A fitted model's guesses for materials that may not exist.

ML-HSE06 gives the C2CoN2S2(130) surface (#12) (from the bulk band edges) an ionization potential of 6.8 eV. ML-r2SCAN with HSE06 band edges gives Si (111) covered by Hf5Sn3, with P segregation (remark: this method failed a lab check) an electron barrier of 0.4 eV. ML-r2SCAN+rVV10 predicts that the TiNbTe4 bilayer (remark: this method failed a lab check) has a work of separation of 0.37 J/m². ML-r2SCAN predicts that Al11RhTi4 (#139) has an estimated band gap of 0.0 eV. ML-r2SCAN+rVV10 predicts that Si0.55Ni0.45 glass (ρ = 2.403 g/cm³) (remark: a learned potential made the glass) has a formation energy of -0.1 eV/atom. ML-HSE06 predicts that CuLu2MnO6 (#14) has an estimated band gap of 2.5 eV. ML-HSE06+SOC gives In0.375Ga0.625As0.8125Sb0.1875/In0.125Ga0.875P0.625Sb0.375 on Zn0.5Cd0.5Se(001) (remark: this method failed a lab check) a hole barrier from the first layer into the second of 0.0 eV. ML-r2SCAN predicts that AlGaSb2 (001) covered by Fe3Ga has an interface energy of 2.0 J/m². ML-r2SCAN gives the (201) surface of Ti7Mo5 (Cmmm) a surface energy of 2.3 J/m². ML-HSE06 predicts that Be on P's site in Be13Si2P6 (I-43m) (remark: further charges may be stable) has a transition level above valence band (+1/0) of 0.3 eV. ML-r2SCAN predicts that the CuGa2Hf(103) surface (#123) has a surface energy of 1.7 J/m². ML-r2SCAN+rVV10 gives the AgCN2H3 bilayer (remark: this method failed a lab check) a work of separation of 0.36 J/m². ML-r2SCAN gives a neutral silver vacancy in Ag5BaMg (#62) (Ag-rich chemical potentials) a formation energy of 0.6 eV. ML-r2SCAN predicts that CoMn4V3 (#123) has a shear modulus of 89 GPa. ML-r2SCAN with HSE06's shift gives aluminum strontium oxynitride glass (Al0.78Sr0.22O0.556N0.556) (remark: a learned potential made the glass; this method failed a lab check) an estimated Tauc gap of 3.8 eV. ML-r2SCAN predicts that an isolated Ba impurity in Ir (#225) has a heat of solution from its element of 5.5 eV.